Estimates for ideal, clean interfaces

ML-r2SCAN+rVV10 predicts that Pt<sub>3</sub>Sn(111) on top of Ni<sub>2</sub>Si(101) (remark: this method has passed no lab check, and failed one on pairs that react) has an ideal work of separation of 3.36 J m-2.